Estimates for ideal, clean interfaces

hexagonal Ti(0001)/tetragonal Co₂B(101) stack by ML-r2SCAN+rVV10 → W_sep 5.7 J m⁻²
orthorhombic Zr₂Se(010)/cubic CsPbF₃(100) stack by ML-r2SCAN+rVV10 (remark: this method failed a lab check: work of separation) → W_sep 1.1 J m⁻²
rhombohedral Bi₂Te₂S(0001)/cubic SrF₂(111) stack by ML-r2SCAN+rVV10 → W_sep 0.3 J m⁻²
R-3m Bi(01-12) on F-43m ZnSe(110) by ML-r2SCAN+rVV10 (remark: this method failed a lab check: work of separation) → W_sep 0.3 J m⁻²
Fm-3m SrO(100) on Pm-3m Na3OCl(100) by ML-r2SCAN+rVV10 → W_sep 0.6 J m⁻²
hexagonal Dy(101̄0)/anti-Ruddlesden-Popper Ca₄P₂O(001) stack by ML-r2SCAN+rVV10 (remark: this method failed a lab check: work of separation) → W_sep 1.2 J m⁻²
rhombohedral RbLaS₂(101̄4)/tetragonal ZrO₂(100) stack by ML-r2SCAN+rVV10 → W_sep 0.7 J m⁻²
tetragonal ZrH₂(101)/tetragonal MoSi₂(101) stack by ML-r2SCAN+rVV10 → W_sep 2.6 J m⁻²
hexagonal Mg(0001)/rock-salt NaI(100) stack by ML-r2SCAN+rVV10 (remark: this method failed a lab check: work of separation) → W_sep 0.2 J m⁻²
Al(111)/B-terminated TiB₂(0001) by ML-r2SCAN+rVV10 (remark: this method has passed no lab check, and failed one on pairs that react) → W_sep 3.4 J m⁻²
monoclinic Ni₃Sn₄(100)/L12 ThRh₃(100) stack by ML-r2SCAN+rVV10 → W_sep 3.8 J m⁻²
tetragonal CuAu(001)/stannite Cu₂CdGeTe₄(001) stack by ML-r2SCAN+rVV10 (remark: this method failed a lab check: work of separation) → W_sep 1.8 J m⁻²
B2 VTc(110)/monoclinic Ta₂Te₃(201̄) stack by ML-r2SCAN+rVV10 → W_sep 1.7 J m⁻²
SiC(110) [F4̄3m]/hexagonal MoTe₂(0001) stack by ML-r2SCAN+rVV10 → W_sep 0.5 J m⁻²
bcc Cs(100)/rutile RuO₂(100) stack by ML-r2SCAN+rVV10 → W_sep 1.9 J m⁻²
cubic LaP(100)/cubic CdS(100) stack by ML-r2SCAN+rVV10 → W_sep 1.2 J m⁻²